Estimates for ideal, clean interfaces

Crystal  Theory  Remark  Work of separation [J m-2]
Pt(110)/CoGe2(110) junction  ML-r2SCAN+rVV10  -  4.2
NbC(100)/SrRuO3(010) junction  ML-r2SCAN+rVV10  -  2.1
V(100)/AlTi4N3(0001) junction  ML-r2SCAN+rVV10  -  4.1
Fe(110)/NaYS2(10-14) junction  ML-r2SCAN+rVV10  this method failed a lab check: work of separation  1.4
VNi3(112)/Ti3AlN(100) junction  ML-r2SCAN+rVV10  -  4.1
NaBr(100)/CaZn2As2(0001) junction  ML-r2SCAN+rVV10  -  0.3
TaGe2(10-10)/Mo5Si3(110) junction  ML-r2SCAN+rVV10  -  3.5
TaNi3(010)/BaNiF6(11-20) junction  ML-r2SCAN+rVV10  this method failed a lab check: work of separation  4.1
P-4m2 AlGaAs2(100) [zincblende (110)] on I-4 ZnIn2Se4(100)  ML-r2SCAN+rVV10  -  0.6
DyH2(111)/cubic La(100) junction  ML-r2SCAN+rVV10  -  1.4
Ti3AlC2(0001)/Zn(0001) junction  ML-r2SCAN+rVV10  -  3.2
YAg(100)/Pt3Ge2(100) junction  ML-r2SCAN+rVV10  -  4.8
CuZn(110) coating on NaTaO3(001)  ML-r2SCAN+rVV10  this method failed a lab check: a work of adhesion's change between two substrates  0.8
La10Si8O3(10-10)/monoclinic MoO2(100) junction  ML-r2SCAN+rVV10  -  1.9
Be(0001)/TiPtSn(100) junction  ML-r2SCAN+rVV10  this method failed a lab check: work of separation  2.5
As(0001)/RhSi(100) junction  ML-r2SCAN+rVV10  -  1.1
YbIn(110)/BaZnOS(110) junction  ML-r2SCAN+rVV10  this method failed a lab check: work of separation  1.7
HfSi2(001)/GaSe(0001) [P63/mmc] junction  ML-r2SCAN+rVV10  this method failed a lab check: work of separation  0.4
tetragonal PbTiO3(100)/La2O2Se(01-11) junction  ML-r2SCAN+rVV10  -  1.5
FeNi3(110)/hexagonal Co(10-11) junction  ML-r2SCAN+rVV10  -  4.5
ZrS(001)/orthorhombic BiVO4(010) junction  ML-r2SCAN+rVV10  this method failed a lab check: work of separation  1.4
Pa(101)/AgInTe2(110) junction  ML-r2SCAN+rVV10  this method failed a lab check: work of separation  2
CaZrO3(001)/InGaP2(100) [zincblende (110)] junction  ML-r2SCAN+rVV10  -  1.2
Ni2Si(100)/CuAlSe2(101) junction  ML-r2SCAN+rVV10  this method failed a lab check: work of separation  1.6